Neural-network predictions for materials that may not exist (not calculations)

According to ML-r2SCAN, crystalline Ru3Pd on a HfSiO4 substrate (remark: a learned potential made the glass; this method failed a lab check) has an effective work function of the metal on the dielectric of 4.97 eV.
At the ML-r²SCAN+rVV10 level, O5SbV (space group P41212, No. 92) shows a formation energy per atom of -1.99 eV atom⁻¹.
At the ML-r2SCAN level, FeGeHLa (space group Cm, No. 8) shows a shear modulus G of 44.7 GPa.
According to ML-r²SCAN on a learned potential's paths, C migration by the vacancy mechanism in HfTaC2 (space group P63/mmc) (path: the easiest) has a diffusion energy barrier of 3.69 eV.
According to ML-r²SCAN+rVV10 with HSE06 band edges, a film of Tl(0001) on BiOCl(001) (matlockite structure) has a ΦBn of -0.22 eV.
According to ML-r2SCAN, non-crystalline (La2O3)0.835(HfO2)0.165 (remark: a learned potential made the glass) has a static dielectric constant ε0 of 26.5.
According to ML-r²SCAN+rVV10, Pmc21 AlInN2(100) [wurtzite (11-20)] on P63/mmc MoTe2(0001) (remark: this method failed a lab check) has a work of interfacial separation of 0.50 J/m².
According to ML-r²SCAN with HSE06's shift, non-crystalline 51PbO·49TiO2 (remark: a learned potential made the glass; this method failed a lab check) has an estimated Tauc gap of 3.48 eV.
At the ML-r2SCAN level, the (331) surface of Y2OGe (space group P-43m) shows a surface energy per unit area of 1.03 J/m².
At the ML-HSE06 + SOC level, the In0.5Al0.5As0.9375P0.0625/GaSb0.125As0.875 heterojunction, coherently strained to (110)-oriented InP (remark: this method failed a lab check) shows a valence band discontinuity ΔEv (positive if higher in In0.5Al0.5As0.9375P0.0625) of -0.53 eV.
At the ML-r2SCAN level, a Cd2CuGaS4(100) slab (space group I-42m, No. 121) shows a surface energy per unit area of 0.63 J/m².
According to ML-r2SCAN, At2Cd26Pd3Te36Zn9 (space group P1, No. 1) has a r2SCAN electronic dielectric constant of 9.2.
At the ML-r²SCAN+rVV10 level, an AgGaMg2S4(001) slab (space group I-42m, No. 121) (from the bulk band edges) shows an ionisation energy of 7.27 eV.
According to ML-r2SCAN, a GeScSe3(10-1) slab (space group P21/c, No. 14) has an ionisation energy of 5.82 eV.
According to ML-r²SCAN+rVV10, non-crystalline As19Sb32Se49 (remark: a learned potential made the glass) has a Young's modulus of 19.6 GPa.
According to ML-r²SCAN+U, Ba2CoMoO6 (space group I4/mmm, No. 139) has a me* of 1.86 mₑ.
At the ML-r2SCAN level, GaIn3Pt12 (space group P4/mmm, No. 123) shows an estimated bandgap energy of 0.00 eV.
According to ML-r2SCAN, Ga6InMg (space group P222, No. 16) has a shear modulus G of 14.4 GPa.
According to ML-r2SCAN, B2Ni27Ti4ZnZr2 (space group P4/mmm, No. 123) has a bulk elastic modulus of 214 GPa.
According to ML-r²SCAN+rVV10, a pair of Pd_Ga and Ga_Pd antisite defects in Ga2Pd (space group P-3m1, No. 164) (charge: 0) has a ΔE for site exchange of a nearby atom pair of 1.19 eV.
According to ML-r2SCAN, an AgAsCeO5(31-1) slab (space group C2/c, No. 15) has a surface energy per unit area of 0.59 J/m².
At the ML-r²SCAN with hybrid band edges level, GaN covered by In0.9Sc0.1O1.5 (remark: a learned potential made the glass; this method failed a lab check) shows a conduction band offset (In0.9Sc0.1O1.5 relative to GaN) of -1.45 eV.
At the ML-r²SCAN+rVV10 with HSE06 band edges level, I4/mmm K2HgO2(001) on P21/c Pb2O3(100) shows a valence band discontinuity ΔEv (positive if higher in K2HgO2) of 0.40 eV.
According to ML-r2SCAN, the (100) surface of GdMnRh4 (space group Cmcm) has a surface energy per unit area of 1.92 J/m².